Machine-learning estimates, not calculations

Q: What does ML-predicted r2SCAN+rVV10 give for hexagonal Pd₂Si(10-10) deposited on tetragonal CaZnF₄(101) (remark: this method failed a lab check: work of separation)?
A: The W_sep is 0.93 J m⁻².

Task: estimate the ML-predicted r2SCAN+rVV10 result for cubic CoGa(110) deposited on monoclinic Cu₂SnS₃(010) (remark: this method failed a lab check: work of separation).
Answer: W_sep 1.28 J m⁻²

Q: What does ML-predicted r2SCAN+rVV10 give for rhombohedral Ti₈C₅(01-12) deposited on cubic AlP(100) (remark: this method failed a lab check: work of separation)?
A: The W_sep is 2.46 J m⁻².

Task: estimate the ML-predicted r2SCAN+rVV10 result for P-62m Pt2Ge(10-10) on P63/mmc Be(10-10).
Answer: W_sep 4.13 J m⁻²

Task: estimate the ML-predicted r2SCAN+rVV10 result for P-3m1 TiSe2(0001) on Pm-3m Ti3InN(100).
Answer: W_sep 1.75 J m⁻²

Q: What does ML-predicted r2SCAN+rVV10 give for cubic Pd(111) deposited on cubic Rb₂TeCl₆(111) (remark: this method failed a lab check: work of separation)?
A: The W_sep is 0.55 J m⁻².

Q: What does ML-predicted r2SCAN+rVV10 give for P-3m1 PdTe2(0001) on F-43m CuCl(110) (remark: this method failed a lab check: work of separation)?
A: The W_sep is 0.32 J m⁻².

Q: What does ML-predicted r2SCAN+rVV10 give for hexagonal SrPd₅(0001) deposited on tetragonal ZnSb₂O₆(101) (remark: this method failed a lab check: work of separation)?
A: The W_sep is 1.74 J m⁻².